A fitted model's guesses (not calculations):

With ML-DFT (r2SCAN), we obtain for a neutral La vacancy in LaCoGe (space group Pnma) (La-rich) a formation energy of 2.8 eV.
Calculations on the In0.6875Al0.3125As0.8125P0.1875/In0.375Al0.625P0.75Sb0.25 interface, (001) orientation, at the in-plane lattice constant of InAs with ML-HSE06 + spin-orbit coupling (remark: this method failed a lab check) yield a CBO (In0.375Al0.625P0.75Sb0.25 − In0.6875Al0.3125As0.8125P0.1875) of 0.4 eV.
With ML-DFT (r2SCAN), we obtain for monoclinic LiYBr4 (111) (space group P2/m) an ionization energy of 7.3 eV.
Calculations on CsSnH3 (space group Pnma) with ML-hybrid DFT (HSE06) yield an electronic contribution to the dielectric constant of 3.8.
With ML-DFT (r2SCAN), we obtain for monoclinic Sr3Pu2P2S7O4 (space group Cm) a static relative permittivity of 13.
With ML-r2SCAN+rVV10, we obtain for a-GeSiBiTiOx (Ge:Si:Bi:Ti = 67:22:6:5) (remark: a learned potential made the glass) a ρ of 3.6 g cm⁻³.
With ML-r2SCAN+rVV10, we obtain for a-Ge–Sb–Se (29 at.% Ge, 24 at.% Sb and 47 at.% Se) (remark: a learned potential made the glass) a ρ of 5.1 g cm⁻³.
With ML-DFT (r2SCAN), we obtain for monoclinic Rb3HgO(PO4) (space group Cm) a bulk modulus of 26 GPa.